Estimates, from a fitted model

For each compound: ML-estimated band gap [electron-volts]; ML-estimated atomic volume [Å³]
Lu0.56Tb0.44VO4 3.6 13.23
CsSb(TeO4)2 2.8 15.53
Mn0.15Cu0.85O 1.6 10.99
Li2CdGe0.5Si0.5S4 3.4 20.7
Ba3Nd2As4O16 4.8 14.90
Rb2AgBiF6 3.6 19.26
Ca0.39Zn0.61O 4.0 12.89
ZnLu0.4Rh1.6O4 2.0 11.10
MnCo0.4Fe1.6Se4 0.54 19.07
B3CuGeSe7 1.7 19.61
Ag2P4O11 4.9 12.87
Al1.94Be0.06O3 8.7 8.83
Ag2S11Si2Ti2 1.3 20.5
K2Gd2Te5 0.76 35.2
BiOBr0.7I0.3 2.0 22.1
Ga0.05Al0.95P 2.5 20.4